Predictions of a model fitted to DFT (not calculations).

We ran ML-r2SCAN+rVV10 on MgNiSb3As3Rh4 in Cmm2 and found that its estimated band gap is 0.0 eV.

When In4Sb3N in P-43m, No. 215 is calculated with ML-r2SCAN+rVV10, the estimated band gap is 0.0 eV.